compound & method & work of adhesion W$_{adh}$ for rigid separation [J m⁻²] \\
\hline
monolayer SnS2 on CuZn(110) & ML-r2SCAN+rVV10 & 4.73 \\
single-layer α-In$_{2}$Se$_{3}$ (octahedral In down) on a Sb(0001) electrode & ML-r2SCAN+rVV10 & 0.29 \\
monolayer MoSSe (S side down) on Cd(0001) & ML-r2SCAN+rVV10 & 0.51 \\
single-layer WSe$_{2}$ on a VS$_{2}$ electrode & ML-r2SCAN+rVV10 & 0.35 \\
monolayer MoS2 on Hf(0001) & ML-r2SCAN+rVV10 & 3.23 \\
monolayer Bi2Se3 on Nb2CS2 & ML-r2SCAN+rVV10 & 0.27 \\
monolayer MoSSe (Se side down) on RhTe2 & ML-r2SCAN+rVV10 & 0.32 \\
single-layer α-In$_{2}$Se$_{3}$ (octahedral In down) on a TaSe$_{2}$ electrode & ML-r2SCAN+rVV10 & 0.24 \\
single-layer ZrNCl on a PdBi$_{2}$ electrode & ML-r2SCAN+rVV10 & 0.29 \\
single-layer WS$_{2}$ on a CuZn(110) electrode & ML-r2SCAN+rVV10 & 0.53 \\
single-layer Bi$_{2}$Se$_{3}$ on an Ag(110) electrode & ML-r2SCAN+rVV10 & 0.84 \\
single-layer α-In$_{2}$Se$_{3}$ (tetrahedral In down) on an IrTe$_{2}$ electrode & ML-r2SCAN+rVV10 & 0.28 \\
single-layer PdS$_{2}$ on a Nb(110) electrode & ML-r2SCAN+rVV10 & 6.21 \\
single-layer ZrSe$_{2}$ on an Y(10-10) electrode & ML-r2SCAN+rVV10 & 2.38 \\
single-layer MoSi$_{2}$N$_{4}$ on a Ni(111) electrode & ML-r2SCAN+rVV10 & 0.52 \\
monolayer PtSe2 on Ru(0001) & ML-r2SCAN+rVV10 & 1.86 \\
single-layer GaSe on a PtTe electrode & ML-r2SCAN+rVV10 & 0.28 \\
single-layer MoSi$_{2}$N$_{4}$ on a TiC(100) electrode & ML-r2SCAN+rVV10 & 0.39 \\
single-layer PdSe$_{2}$ on a NiSi$_{2}$(110) electrode & ML-r2SCAN+rVV10 & 1.46 \\
single-layer α-In$_{2}$Se$_{3}$ (tetrahedral In down) on a TiN(100) electrode & ML-r2SCAN+rVV10 & 0.57 \\
single-layer α-In$_{2}$Se$_{3}$ (octahedral In down) on a TaN(110) electrode & ML-r2SCAN+rVV10 & 4.54 \\
single-layer SnSe on a RuO$_{2}$(110) electrode & ML-r2SCAN+rVV10 & 1.81 \\
single-layer α-In$_{2}$Se$_{3}$ (octahedral In down) on a TiN(100) electrode & ML-r2SCAN+rVV10 & 1.04 \\
single-layer SnSe$_{2}$ on a CoSi$_{2}$(110) electrode & ML-r2SCAN+rVV10 & 3.51 \\